Estimates, from a fitted model

Columns: ML-estimated electron affinity [eV]; ML-estimated dielectric constant; ML-estimated volume per atom [Å³]; ML-estimated formation enthalpy [eV per atom]; ML-estimated room-temperature thermal conductivity [W/(cm K)]
LaO₂: 0.9, 16.4, 15.0, -3.3, 0.060
RbNa₂P: 1.6, 15.0, 27, -0.42, 0.0123
KZn₂BrCl₄: 2.5, 6.0, 28, -1.6, 0.0078
CH₆NPdCl₃: 3.9, 4.55, 13.1, -0.50, 0.0143
CH6NGeCl3: 2.9, 5.2, 14.3, -0.51, 0.0101
SeF₂: 4.5, 5.6, 17.3, -1.4, 0.0159
Hg₀.₉₄Mg₀.₀₆Te: 4.8, 21.0, 33, -0.20, 0.0102
LaTiBr₇: 4.9, 9.8, 32, -1.7, 0.0059
KSe: 1.8, 6.5, 35, -1.1, 0.0110
Ge₂SiS₆: 3.8, 7.6, 24, -0.58, 0.0312
Cs₂BaGeSe₄: 2.4, 9.3, 36, -1.4, 0.0061
SnCBr₃NF₆: 4.4, 4.85, 21, -1.3, 0.0095
BaH5N2SnBr3 [Pm-3m]: 2.6, 9.8, 18.8, -0.9, 0.0076
K0.98Cu0.02Br: 1.1, 4.78, 36, -2.0, 0.0276
GeO: 3.7, 14.2, 15.0, -1.4, 0.064
Te₀.₉₇Se₀.₀₃: 4.7, 42.3, 34, -0.02, 0.0143
Ca₀.₅Ba₀.₅Tl₂GeSe₄: 3.8, 22.7, 29, -0.9, 0.00373
Tb₄Ga₂Te₇S₄: 4.3, 16.5, 27, -1.3, 0.0142
BaTl₂GeS₄: 3.3, 19.2, 27, -1.0, 0.0061
KZnAu₃C₆N₆ [P312]: 3.1, 6.2, 19.6, 0.21, 0.0167
BaCu₁.₉Si₀.₁GeSe₄: 3.7, 11.8, 25, -0.8, 0.0073
RhBr₃: 5.1, 6.4, 26, -0.59, 0.0196
RbCu: 1.9, 7.5, 38, 0.15, 0.250
SnH5CN2Cl3: 3.4, 7.1, 15.4, -0.49, 0.0109
Co₂O₃: 4.4, 12.6, 9.0, -1.3, 0.172
Eu2S3: 3.8, 15.9, 22, -2.2, 0.0192
Zn₀.₉₂Ge₁.₀₈N₂: 3.9, 9.8, 11.4, -0.42, 0.300
Ge0.1Si0.9O2 [P42/mnm]: 3.7, 11.4, 8.0, -3.0, 0.354
RbLi₂Sb: 1.9, 11.5, 29, -0.62, 0.0234
SnBH₅N₂O₃: 2.7, 6.6, 9.1, -1.1, 0.0187
SnH6CNO3: 2.5, 7.5, 10.1, -0.75, 0.0142